Estimates for ideal, clean interfaces

V(110) in contact with quartz-structured GeO$_2$(0001)
functional: ML-predicted r2SCAN+rVV10
remark: this method failed a lab check: a work of adhesion's change between two substrates
work of separation: 2.9 J/m²

Cmcm Pd3S(001) on P-31c Ti6O(0001)
functional: ML-predicted r2SCAN+rVV10
work of separation: 4.2 J/m²